A machine-learned model estimated all of the following values to approximate the stated functional; they are not calculations or measurements. Some random noise has been added.

Estimated r²SCAN+rVV10 puts the relaxed work of separation (impurity left on the energetically preferred surface) for the CuZn(110)/Zr-terminated Zr2SnC(0001) junction incorporating 0.19 ML of B (remark: this method has passed no lab check, and failed one on pairs that react) at 3.9 J/m2.
This section concerns an interface holding 5.3 Cr atoms per square nanometre between Sn(100) and tungsten carbide-structured TaN(10-10) (remark: this method has passed no lab check, and failed one on pairs that react), whose impurity-modified work of separation in estimated r²SCAN+rVV10 is 2.3 J/m2.
In this work, the pair binding energy (positive if bound) for neutral pair from neutral constituents for a cobalt–molybdenum defect pair (Co(i)–Mo(i)) in monoclinic zirconia at the estimated HSE level is about -0.3 eV.
The short answer is that the estimated r²SCAN best-site segregation energy for the Ru_i defect placed at the TaRu-on-Si(111) interface (remark: an idealized interface) is about -2.4 eV.
Applied to the sulfur–carbon complex (S_{i}–C_{Ge}) in zinc-blende Si0.5Ge0.5 (F-43m, #216, compositionally ordered alloy), estimated HSE gives the binding energy of the complex (neutral defects, > 0 is attractive) as about 1.02 eV.
Estimated r²SCAN puts the relaxed separation work for the Nb(110)-on-Ru-terminated RuSi(111) interface carrying 4.3 Mn atoms per square nanometre (remark: not checked against measurements) at about 4.1 J/m2.
Checked the estimated HSE binding energy (positive if they attract) (between neutral defects) for C on O's site next to Si on Hf's site in monoclinic HfO2 (P21/c) and got 1.4 eV.
Q: What is the estimated HSE binding energy (positive if they attract) (between neutral defects) for a complex of the C interstitial and the Co interstitial in AlAs? A: 2.8 eV.
System: the NiGe (MnP type)/Ge(100) heterointerface hosting C on a host lattice site (remark: an idealized interface); functional: estimated r²SCAN; segregation energy (dopant energy at the best interface site minus that inside the semiconductor): about -0.79 eV.
For the interface between W(110) and N-terminated tungsten carbide-structured TaN(10-12) containing H at a dose of 7.0e14 cm^-2 (remark: not checked against measurements), the estimated r²SCAN relaxed separation work (lower of the values for leaving the impurity on the film or on the substrate) is 2.47 J/m2.
For an interface between ZrPt3 (relaxed from COD 1522858) and Si(111) containing an interstitial Pt atom (remark: an idealized interface), the segregation energy per atom (most stable interface position minus a position inside the semiconductor) at the estimated r²SCAN level of theory is -2.63 eV.
In the case of a single vanadium interstitial added to a cluster of one Te substituted next to a vacancy in diamond-cubic Ge (Fd-3m), the interstitial binding energy (relative to the existing neutral cluster and a distant neutral interstitial, positive if bound) from estimated HSE is 2.93 eV.
In the case of interstitial Sc at the interface of SiGe(100) with an overlayer of Y2In (remark: an idealized interface), the segregation energy (final minus initial energy as the dopant leaves the semiconductor interior for the best interface site) from estimated r²SCAN is -3.63 eV.
The estimated r²SCAN functional places the interface segregation energy (lowest-energy interface site minus semiconductor bulk site) for a substitutional Te atom at the junction of Ti3Cu4 (relaxed from COD 1525233) and Ge(100) (remark: an idealized interface) at -2.5 eV.
